GaIrTi4 in Pmma, no. 51 by ML-DFT-r2SCAN => electron-phonon resistivity at 300 K 102 micro-ohm cm
Al3TePO10 in R3m, N on O's site by ML-r2SCAN with HSE06 band edges (remark: further charges may be stable) => (+/0) thermodynamic transition level above the valence band edge 0.56 eV